Estimated by a model fitted to DFT

## wurtzite BeO, B_Be-Lu_Be
ML-predicted DFT-HSE06 results
binding energy (positive if they attract) (Fermi level at the conduction band's bottom): 1.76 eV

## quartz (SiO2) [P3221], Cd_Si-F_i
ML-estimated DFT-HSE06 results
binding energy (positive if they attract) (Fermi level at the valence band's top): 0.58 eV

## A-La2O3, Lu_La-N_O
ML-DFT-HSE06 results
binding energy (positive if they attract) (Fermi level at mid-gap): 0.05 eV

## Ge, Si_Ge-Zn_Ge
surrogate DFT-HSE06 results
binding energy (positive if they attract) (between neutral defects): -0.05 eV